Estimates, from a fitted model

Columns: ML-estimated direct gap [eV]; ML-estimated Debye temperature [K]; ML-estimated highest zone-centre phonon frequency [cm-1]
K3SbBr6: 3.46, 133, 193
Fe1.9V0.1O3: 2.03, 564, 682
Nb0.57Ti0.5N0.43O1.5: 1.60, 588, 774
Cs9CdBi3HgO11: 3.31, 151, 601
Si0.026Ge0.966Sn0.0075In0.0005: 0.88, 358, 360
Cd0.39Zn0.61O: 2.45, 341, 566
Y2CdMnO6: 3.10, 435, 649
MgGeSe3: 2.36, 228, 336
SrGeS3: 3.44, 270, 441
Au4SiC4: 1.54, 195, 1510
ZnAl0.5Ga1.5O4: 5.43, 592, 723
I2O7: 3.20, 275, 910
Ba0.84Sr0.16TiO3: 3.61, 422, 634
Sr2BiSbO6: 3.75, 376, 696
Sr3CrP4: 1.08, 291, 447
CsIF2: 4.16, 137, 390
CoSc2S4: 1.54, 373, 375
KCaBr3: 6.40, 176, 213
Li6Ca2Si4S13: 4.08, 370, 583
AgH3C4IClO2 (Cmce): 3.36, 175, 3111
SnAg0.25Te1.75Pb: 0.46, 159, 120
Ba2BSbO6: 4.71, 355, 1202
Rb2LaBr5: 5.13, 146, 160
Sr2Br2O: 5.36, 204, 356
Cs2K2Ce4MoBr20: 2.54, 129, 226
PtI3: 1.00, 122, 179
In6Sb5As2: 0.35, 213, 212
Fe4SiC4: 0.78, 624, 879
Ca2FeTe3: 0.98, 204, 229
Cs3Eu2Cl9: 2.52, 144, 269
ZnTmCuO3: 3.34, 346, 668
H2HfO3: 5.76, 465, 2715